Ba6Ni5O15 in R32 by ML-r2SCAN+U and HSE06 -> strongest infrared line 531 cm-1
Cd2Ta2O7 in P-3 by ML-r2SCAN and HSE06 -> strongest infrared line 470 cm-1
C6H12MnO14Ir2 in P-1 by ML-r2SCAN+U+rVV10 and HSE06 -> strongest infrared line 2921 cm-1
ZrV6O8 in R3 by ML-r2SCAN+U and HSE06 -> strongest infrared line 464 cm-1
Ba3Pr3Si2AuS9 in Cmcm by ML-r2SCAN+rVV10 and r2SCAN -> strongest infrared line 403 cm-1
Cu2FeGa3O8 in C2/m by ML-r2SCAN+U and HSE06 -> strongest infrared line 394 cm-1
SrSn2Br6 in C2/m by ML-r2SCAN+rVV10 and r2SCAN -> strongest infrared line 83 cm-1
Sr3Mo2O7 in Cc by ML-r2SCAN+U and HSE06 -> strongest infrared line 534 cm-1
Ag3TiF7 in Cm by ML-r2SCAN -> strongest infrared line 504 cm-1
LiHoP4O12 in C2/c by ML-r2SCAN -> strongest infrared line 1041 cm-1
C12H12F4O8Sr in P-1 by ML-r2SCAN+rVV10 and r2SCAN -> strongest infrared line 2690 cm-1
NaPdGaO4 in Imma by ML-r2SCAN -> strongest infrared line 488 cm-1
MgPr2ZnO5 in I4/mcm by ML-r2SCAN -> strongest infrared line 221 cm-1
Na2HgS2 in Ibam by ML-r2SCAN -> strongest infrared line 221 cm-1
Pb(AsF6)F in P-1 by ML-r2SCAN+rVV10 and r2SCAN -> strongest infrared line 639 cm-1
ZnScInS4 in Imma by ML-r2SCAN and HSE06 -> strongest infrared line 235 cm-1
Hf2N2S in Immm by ML-r2SCAN -> strongest infrared line 432 cm-1
NbOF3 in P212121 by ML-r2SCAN -> strongest infrared line 641 cm-1
Na2BSeO4F3 in P-1 by ML-r2SCAN -> strongest infrared line 1046 cm-1
Ba2Be2Bi2S in I4/mmm by ML-r2SCAN+rVV10 and r2SCAN -> strongest infrared line 376 cm-1
Mg5O8 in C2/m by ML-r2SCAN+U and HSE06 -> strongest infrared line 430 cm-1
ScP3S6 in P21/m by ML-r2SCAN+rVV10 and r2SCAN -> strongest infrared line 309 cm-1
Ba2Ti3SnO9 in Pmm2 by ML-PBEsol+U -> strongest infrared line 198 cm-1
ZnAl2Te3S in Cc by ML-r2SCAN -> strongest infrared line 371 cm-1